Machine-learning estimates, not calculations

Crystal & Functional & Remark & Result \\
\hline
I4/mcm Mo5Ge3(100) on I4/mcm Fe2B(001) & ML-estimated r²SCAN+rVV10 & - & work per unit area to separate the interface into two free surfaces 3.5 J/m² \\
CrSi2-type TaGe2(0001)/monoclinic MoO2(10-1) stack & ML-estimated r²SCAN+rVV10 & - & work per unit area to separate the interface into two free surfaces 1.79 J/m² \\
face-centered cubic Au(111)/cubic HfRu(110) stack & ML-estimated r²SCAN+rVV10 & - & work per unit area to separate the interface into two free surfaces 3.48 J/m² \\
tetragonal Co2B(110)/monoclinic Ni3Sn4(100) stack & ML-estimated r²SCAN+rVV10 & - & work per unit area to separate the interface into two free surfaces 3.95 J/m² \\
tetragonal Y2BiO2(001)/rhombohedral NaRhO2(10-14) stack & ML-estimated r²SCAN+rVV10 & this method failed a lab check: work of separation & work per unit area to separate the interface into two free surfaces 2.5 J/m² \\
Li(110) on MgO(110) (rock salt structure) & ML-estimated r²SCAN+rVV10 & this method failed a lab check: a work of adhesion's change between two substrates & reversible work per unit area to separate the interface into two free surfaces 1.91 J/m² \\
cubic Pd3Sn(110)/cubic ScAl3(111) stack & ML-estimated r²SCAN+rVV10 & - & work per unit area to separate the interface into two free surfaces 3.42 J/m² \\
γ-Ni(100)/β-Zr2N2S(0001) stack & ML-estimated r²SCAN+rVV10 & this method failed a lab check: work of separation & work per unit area to separate the interface into two free surfaces 2.81 J/m² \\
hexagonal MgTe(11-20)/tetragonal SnO(001) stack & ML-estimated r²SCAN+rVV10 & - & work per unit area to separate the interface into two free surfaces 0.22 J/m² \\
orthorhombic Ni3B(010)/hexagonal CdSe(10-10) stack & ML-estimated r²SCAN+rVV10 & this method failed a lab check: work of separation & work per unit area to separate the interface into two free surfaces 1.95 J/m² \\
trigonal Sc2C(0001)/face-centered cubic Au(111) stack & ML-estimated r²SCAN+rVV10 & - & work per unit area to separate the interface into two free surfaces 3.43 J/m² \\
P-3m1 Co2AlSi2(0001) on I4/mmm Pt2Si(112) & ML-estimated r²SCAN+rVV10 & - & work per unit area to separate the interface into two free surfaces 2.73 J/m² \\
Cu3Au-type NbIr3(100)/cubic TiW(100) [bcc (100)] stack & ML-estimated r²SCAN+rVV10 & - & work per unit area to separate the interface into two free surfaces 5.44 J/m² \\
body-centered cubic Mo(100)/hexagonal WN(10-10) stack & ML-estimated r²SCAN+rVV10 & - & work per unit area to separate the interface into two free surfaces 3.74 J/m² \\
Pt3Sn(111)/MoC(10−11) & ML-estimated r²SCAN+rVV10 & this method has passed no lab check, and failed one on pairs that react & reversible work per unit area to separate the interface into two free surfaces 3.37 J/m² \\
hexagonal Ru(10-10)/orthorhombic PtGe2(101) stack & ML-estimated r²SCAN+rVV10 & - & work per unit area to separate the interface into two free surfaces 3.68 J/m² \\